Estimates for ideal, clean interfaces

At the ML-estimated r2SCAN+rVV10 level, TiNiSn (100) grown on Li3TaO4 (001) shows a work of separation of 1.2 J/m².

According to ML-estimated r2SCAN+rVV10, CoPt (001) grown on YIr2 (111) has a work of separation of 3.9 J/m².

At the ML-estimated r2SCAN+rVV10 level, ferroelectric orthorhombic HfO2 (100) grown on ferroelectric orthorhombic ZrO2 (110) shows a work of separation of 2.4 J/m².

According to ML-estimated r2SCAN+rVV10, Fm-3m Ca(100) on Pm-3m ScRh3(100) has a work of separation of 3.1 J/m².

At the ML-estimated r2SCAN+rVV10 level, CuInS2 (110) grown on ZrOS (110) shows a work of separation of 1.2 J/m².

According to ML-estimated r2SCAN+rVV10, SrGa4 (103) grown on IrGe (011) has a work of separation of 2.1 J/m².

According to ML-estimated r2SCAN+rVV10, R32 Ni3Se2(01-12) on Fm-3m VN(100) has a work of separation of 0.6 J/m².

According to ML-estimated r2SCAN+rVV10, P4/mmm Ba2Nb5O9(001) on I4/mcm V5Si3(100) has a work of separation of 2.5 J/m².